Provenance: each value below was estimated by a machine-learned model emulating the named method, and none was calculated or measured. Some random noise has been added.

Result for the complex formed by a substitutional chromium atom and a substitutional beryllium atom in germanium (Ge), estimated HSE06 hybrid DFT level, binding energy (positive if they attract) (between neutral defects): about 0.38 eV.
Q: What is the estimated HSE06 hybrid DFT sequential binding energy (energy with which the preformed neutral cluster holds one further neutral interstitial) for the defect in elemental silicon-I made by adding the Cl_i defect to a cluster of four As substituted next to a vacancy? A: 1.13 eV.
Property: binding energy (positive if they attract) (between neutral defects); system: a hafnium dopant on a scandium site complexed with a tellurium dopant on an oxygen site in C-type Sc2O3; estimated HSE06 hybrid DFT value: -0.06 eV.
For a monovacancy with three Zn substituted in its first shell in diamond cubic silicon (remark: all defects neutral), the total cluster binding energy expected from estimated HSE06 hybrid DFT is about 5.3 eV.
Within estimated HSE06 hybrid DFT, the binding energy (positive if they attract) (between neutral defects) for the oxygen–zinc complex (O<sub>As</sub>–Zn<sub>i</sub>) in cubic boron arsenide comes to 3.3 eV.
Here the interface segregation energy (referenced to the dopant inside the semiconductor, negative if the best interface site attracts it) for an interstitial vanadium atom sitting between the V₃Ir film and the Si (001) surface (remark: an idealized interface) is given by estimated r2SCAN meta-GGA as -2.70 eV.
Here the E_bind (neutral pair from neutral constituents, isolated defects minus complex) for interstitial zirconium paired with interstitial oxygen in AlAs is given by estimated HSE06 hybrid DFT as 2.2 eV.
At the estimated r2SCAN meta-GGA level, the work of separation (relaxed separated slabs minus the joined interface, per unit area, with the impurity on its preferred side) for In (101) on BaF₂ (111) with a sheet density of 1.1e15 F atoms per cm² between them (remark: not checked against measurements) is 0.7 J/m^2.
For a system consisting of F on Si's site next to interstitial Ag in zinc-blende SiGe (F-43m, an ordered alloy), the estimated HSE06 hybrid DFT complex binding energy for neutral defects (positive if bound) is 2.71 eV.
The estimated r2SCAN meta-GGA prediction for the interfacial work of separation of the Au (111)/Mo-terminated Mo₃Si (001) stack with 7.7e14 atoms/cm² of F between the layers (remark: not checked against measurements) is 0.3 J/m^2.
We report the estimated r2SCAN meta-GGA interface segregation energy for an interface between Li and SiGe (110) containing C at a site normally held by Si (remark: an idealized interface) as -0.5 eV.
Property: binding energy for neutral pair from neutral constituents (positive means attraction); system: the Ag-Sr pair (AgGe–SrGe) in diamond-cubic germanium (Fd3̄m); estimated HSE06 hybrid DFT value: 1.6 eV.
Result for an extra O atom between lattice sites sitting between the amorphous La₀.₆Al₀.₄O₁.₅ film and the Ge (001) surface (remark: an idealized interface; a learned potential made the glass), estimated r2SCAN meta-GGA level, bulk-to-interface segregation energy: -0.6 eV.
With estimated r2SCAN meta-GGA, the relaxed work of adhesion for a film of Mo (110) on NbC (001) with a sheet density of 1.1e15 F atoms per cm² at the interface (remark: not checked against measurements) is about 0.7 J/m^2.
For a system consisting of substitutional Ge on the Mg site neighboring N in an interstitial position (Ge_Mg–N_i) in MgO (magnesium oxide) (Fm-3m, cubic), the estimated HSE06 hybrid DFT pair binding energy for neutral defects (positive means attraction) is 4.1 eV.
